Predictions of a model fitted to DFT for real and hypothetical materials (not first-principles results):

Cu$_2$Ga$_2$SnTe$_{12}$(111) slab (#119) / ML-r2SCAN+rVV10 / γ$_{surf}$: 0.37 J/m2
Ta3V2Ge3 (P63/mcm), (11-22) surface / ML-RPBE / E$_{ads}$ of OH (RPBE): -1.57 eV
Al4SiO8 (C2/m), P on Si's site / ML-r2SCAN with HSE06 band edges (remark: further charges may be stable) / (0/-) charge transition level above the VBM: 5.02 eV
Au$_3$MnO$_8$ (#166) / ML-r2SCAN+rVV10 and HSE06 / ε(0): 9.0